Machine-learning estimates, not calculations

polar orthorhombic HfO2, nearest-neighbor pair of tungsten on the hafnium site and a tungsten atom occupying a hafnium site by surrogate HSE06 -> binding energy (positive if they attract) (W_Hf(-4) + W_Hf(-4) → W_Hf–W_Hf(-8)) -0.95 eV